formula & space group & case & functional & migration energy barrier [eV] \\
\hline
C12H12O2 & P21/c & C migration by the interstitial mechanism, charge: 1, path: the easiest & ML-r2SCAN on a learned potential's paths & 0.71 \\
WAg7 & P-6m2 & Ag migration by the vacancy mechanism, path: the easiest & ML-r2SCAN on a learned potential's paths & 0.52 \\
Ti3Al2 & P4132 & Ti migration by the vacancy mechanism, path: the easiest & ML-r2SCAN on a learned potential's paths & 0.70 \\
MgGa4SbAsS4 & R3m & Mg migration by the interstitial mechanism, charge: 2, path: the easiest & ML-r2SCAN+rVV10 on a learned potential's paths & 0.79 \\
Mg4Cu5Pd & P4/mmm & Cu migration by the interstitial mechanism, path: the easiest & ML-r2SCAN on a learned potential's paths & 0.15 \\
Rb2KGaAs2 & Ibam, #72 & K hopping between interstitial positions, ion charge: 3, path: the easiest & ML-r2SCAN on a learned potential's paths & 0.22 \\
Cd2ZnTe2S & Cmc2_1, #36 & Te hopping between interstitial positions, ion charge: 1, path: the easiest & ML-HSE06 on a learned potential's paths & 0.27 \\
LiRuFeF6 & P321 & Li migration by the interstitial mechanism, charge: 1, path: the easiest & ML-HSE06 on a learned potential's paths & 0.31 \\
ZnGa2TiO6 & R3m, #160 & Zn hopping between interstitial positions, ion charge: 2, path: the easiest & ML-r2SCAN on a learned potential's paths & 0.63 \\
W2Si3As3S4 & P-3, #147 & S hopping between interstitial positions, path: the easiest & ML-HSE06 on a learned potential's paths & 0.66 \\
Sr2SnO4 & Amm2 & Sr migration by the vacancy mechanism, charge: 2, path: the easiest & ML-HSE06 on a learned potential's paths & 1.09 \\
BaSn5 & P6/mmm, #191 & vacancy-mediated Sn self-diffusion, path: the easiest & ML-r2SCAN on a learned potential's paths & 0.27 \\
Sr3Mn3ZnCdO8 & I-4, #82 & O hopping between interstitial positions, path: the easiest & ML-HSE06 on a learned potential's paths & 0.87 \\
Nb5Si3 & P63/mcm & Nb migration by the vacancy mechanism, path: the easiest & ML-r2SCAN on a learned potential's paths & 1.75 \\
GaSn4 & Ccce, #68 & vacancy-mediated Sn self-diffusion, path: the easiest & ML-r2SCAN on a learned potential's paths & 0.19 \\
ordered CdS0.75Se0.25 & P-43m, #215 & vacancy-mediated Cd self-diffusion, ion charge: 2, path: the easiest & ML-HSE06 on a learned potential's paths & 0.92 \\
MgSc2O4 & Pnma, #62 & vacancy-mediated O self-diffusion, ion charge: -2, path: the easiest & ML-HSE06 on a learned potential's paths & 0.49 \\
SGe2 & R-3m, #166 & Ge hopping between interstitial positions, path: the easiest & ML-r2SCAN on a learned potential's paths & 0.30 \\
elemental gallium (Ga) & P6_3/mmc, #194 & vacancy-mediated Ga self-diffusion, path: the easiest & ML-r2SCAN on a learned potential's paths & 0.16 \\
Zn7P10 & Fdd2, #43 & P hopping between interstitial positions, ion charge: 3, path: the easiest & ML-r2SCAN+rVV10 on a learned potential's paths & 0.77 \\
Pd16Se7 & I-43m, #217 & Se hopping between interstitial positions, path: the easiest & ML-r2SCAN on a learned potential's paths & 0.61 \\
Sr8Eu4Cl18O3 & P-1, #2 & Eu hopping between interstitial positions, ion charge: 2, path: the easiest & ML-r2SCAN+rVV10 on a learned potential's paths & 1.91 \\
KNaLiAs & Pmn2_1, #31 & vacancy-mediated Na self-diffusion, ion charge: 2, path: the easiest & ML-r2SCAN on a learned potential's paths & 0.33 \\
Cr7Se8 & C2/m, #12 & vacancy-mediated Cr self-diffusion, ion charge: 3, path: the easiest & ML-HSE06 on a learned potential's paths & 1.02 \\
ErZn12 & P31m & Er migration by the vacancy mechanism, path: the easiest & ML-r2SCAN on a learned potential's paths & 2.97 \\
Cu2Al2O5 & C2/m, #12 & vacancy-mediated Al self-diffusion, ion charge: 1, path: the easiest & ML-HSE06 on a learned potential's paths & 1.31 \\
TaSn2 & C2/m, #12 & vacancy-mediated Sn self-diffusion, path: the easiest & ML-r2SCAN on a learned potential's paths & 0.51 \\
Cs2YSc5Se10 & P2/m, #10 & Cs hopping between interstitial positions, path: the easiest & ML-r2SCAN on a learned potential's paths & 0.51 \\
YB4 & P4/mbm & B migration by the vacancy mechanism, path: the easiest & ML-r2SCAN on a learned potential's paths & 0.86 \\
SrPb2Hf2S7 & Cmc2_1, #36 & vacancy-mediated Sr self-diffusion, ion charge: 2, path: the easiest & ML-r2SCAN+rVV10 on a learned potential's paths & 1.84 \\
CoO & P4/nmm & O migration by the vacancy mechanism, path: the easiest & ML-r2SCAN+rVV10 on a learned potential's paths & 1.37 \\